Compound	Symmetry	System	Method	Remark	Result
Ag2Ba4Rb4IO10	P2/m	-	ML-DFT-r2SCAN	-	effective mass of a hole (m*_h) 6 m_0
LaSrBa2O4	P2/m	neutral Va(Ba) center, under barium-rich conditions	ML-DFT-r2SCAN	-	defect formation energy 1.2 eV
HfTaCo	P4/mbm	neutral Co vacancy, Co-rich	ML-DFT-r2SCAN	-	defect formation energy 1.8 eV
β-(Al0.375Ga0.625)2O3/β-Al0.5In0.25Ga1.25O3 heterostructure, coherently strained to (−201)-oriented β-Ga2O3	-	-	an ML model of a dielectric-dependent hybrid + spin-orbit coupling	this method failed a lab check	barrier height for holes going from β-Al0.75Ga1.25O3 to β-Al0.5In0.25Ga1.25O3 -0.3 eV
TaSrKS4	P21/m	temperature: 300	ML-r2SCAN+rVV10	-	isotropic average of the lattice thermal conductivity tensor at 300 K without isotopic disorder (phonon Boltzmann equation, r2SCAN meta-GGA) 0.6 W/m-K
ScAgS2(01-12) slab	R-3m	from the bulk band edges	ML-DFT-HSE06	-	ionization potential 6.4 eV
Sr3As2O8	R-3m	O(i) center	ML-r2SCAN with HSE06 band edges	further charges may be stable	(0/-) charge transition level above the VBM 3.2 eV
In0.125Al0.875P/In0.5Al0.25Ga0.25As0.3125P0.6875 on InP(110)	-	-	ML-HSE06 + spin-orbit coupling	this method failed a lab check	barrier height for holes going from In0.125Al0.875P to In0.5Al0.25Ga0.25As0.3125P0.6875 -0.3 eV